Ba₆Y₂Al₄O₁₅ [Cc]
functional: ML-DFT (r2SCAN)
K0: 98 GPa

amorphous CaO-doped SiO₂ (22 mol% CaO)
functional: ML-r²SCAN with HSE06's shift
remark: a learned potential made the glass; this method failed a lab check
estimated Tauc gap: 6.8 eV